Al2 Mg3 N5 Zr6 (P-1), Al/Mg site exchange, charge: 0 / ML-r2SCAN meta-GGA / energy to exchange two nearby atoms 0.81 eV
Al2 Br2 Ru3 (Cmmm), Al/Br site exchange, charge: 0 / ML-r2SCAN meta-GGA / energy to exchange two nearby atoms 2.45 eV
La3HfAs4 (Cmmm), As and Hf on each other's sites, charge: 0 / ML-r2SCAN+rVV10 / energy to exchange two nearby atoms 5.73 eV
S3 Sn4 Te1 (R3m), Sn/Te site exchange, charge: 0 / ML-r2SCAN+rVV10 / energy to exchange two nearby atoms 1.46 eV
Ba2Ga3Ge (Pmm2), Ga and Ba on each other's sites, charge: 0 / ML-r2SCAN meta-GGA / energy to exchange two nearby atoms 3.90 eV
Sn9 Te2 (I4_1/amd), Te/Sn site exchange, charge: 0 / ML-r2SCAN meta-GGA / energy to exchange two nearby atoms 0.48 eV
Cd2 Y13 (P-1), Cd/Y site exchange, charge: 0 / ML-r2SCAN meta-GGA / energy to exchange two nearby atoms 0.76 eV
CaNi2O4 (P21/c), Ca and Ni on each other's sites, charge: 0 / ML-r2SCAN+U / energy to exchange two nearby atoms 2.40 eV
TiSiNi17Pt (Cmme), Ni and Si on each other's sites, charge: 0 / ML-r2SCAN meta-GGA / energy to exchange two nearby atoms 0.03 eV
Al1 N1 Zr2 (P6_3/mmc), Zr/Al site exchange, charge: 0 / ML-r2SCAN meta-GGA / energy to exchange two nearby atoms 3.24 eV
Heusler ScNi2In, In/Sc site exchange, charge: 0 / ML-r2SCAN meta-GGA / energy to exchange two nearby atoms 1.36 eV
TiLa3 (I4/mmm), La and Ti on each other's sites, charge: 0 / ML-r2SCAN meta-GGA / energy to exchange two nearby atoms 0.73 eV
Mo1 O33 Sb12 (C2), Mo/Sb site exchange, charge: 0 / ML-r2SCAN meta-GGA / energy to exchange two nearby atoms 1.25 eV
Sb8 Se9 (R-3m), Sb/Se site exchange, charge: 0 / ML-r2SCAN+rVV10 / energy to exchange two nearby atoms 0.40 eV
Nd3PbN (Pm-3m), Pb and Nd on each other's sites, charge: 0 / ML-r2SCAN meta-GGA / energy to exchange two nearby atoms 4.66 eV
Ca2 Ga1 O6 Ta1 (Fm-3m), Ga/Ta site exchange, charge: 0 / ML-r2SCAN meta-GGA / energy to exchange two nearby atoms 0.78 eV
Nd2 O10 Tb4 (Cm), Tb/O site exchange, charge: 0 / ML-r2SCAN meta-GGA / energy to exchange two nearby atoms 8.89 eV
bismuth scandium oxide (P6_3cm), Sc/Bi site exchange, charge: 0 / ML-r2SCAN meta-GGA / energy to exchange two nearby atoms 1.18 eV
As2 Pt2 Sr1 (P2_1/c), Pt/As site exchange, charge: 0 / ML-r2SCAN meta-GGA / energy to exchange two nearby atoms 2.04 eV
Au1 Hf1 In1 O5 (P2_12_12_1), Hf/In site exchange, charge: 0 / ML-r2SCAN meta-GGA / energy to exchange two nearby atoms 0.41 eV
stannous telluride (Pnma), Te/Sn site exchange, charge: 0 / ML-r2SCAN+rVV10 / energy to exchange two nearby atoms 2.14 eV
Ag1 Pt1 W1 (I4mm), W/Pt site exchange, charge: 0 / ML-r2SCAN meta-GGA / energy to exchange two nearby atoms 1.61 eV
Be2 Ge1 P4 Si1 (I-4), Ge/Si site exchange, charge: 0 / ML-r2SCAN meta-GGA / energy to exchange two nearby atoms -0.03 eV
perovskite NaCoF3, Na/Co site exchange, charge: 0 / ML-r2SCAN+U / energy to exchange two nearby atoms 1.00 eV
In5 O12 Y3 (Ia-3d), In/Y site exchange, charge: 0 / ML-r2SCAN meta-GGA / energy to exchange two nearby atoms 1.33 eV
VNb15 (Cmmm), Nb and V on each other's sites, charge: 0 / ML-r2SCAN meta-GGA / energy to exchange two nearby atoms -0.04 eV
Sc1 Si2 Zn1 (P4/nmm), Zn/Si site exchange, charge: 0 / ML-r2SCAN meta-GGA / energy to exchange two nearby atoms 0.63 eV
Ni4 Ta2 Zn3 (P-3m1), Ni/Ta site exchange, charge: 0 / ML-r2SCAN meta-GGA / energy to exchange two nearby atoms 1.13 eV
Rh2MnGe (Fm-3m), Ge and Mn on each other's sites, charge: 0 / ML-r2SCAN meta-GGA / energy to exchange two nearby atoms 0.85 eV
In6TeO12 (R-3), In and Te on each other's sites, charge: 0 / ML-r2SCAN meta-GGA / energy to exchange two nearby atoms 3.07 eV
Ba1 O20 Rb6 Si8 (P4/mbm), Rb/Ba site exchange, charge: 0 / ML-r2SCAN meta-GGA / energy to exchange two nearby atoms 1.03 eV
Ga3 Y1 (I4/mmm), Ga/Y site exchange, charge: 0 / ML-r2SCAN meta-GGA / energy to exchange two nearby atoms 2.41 eV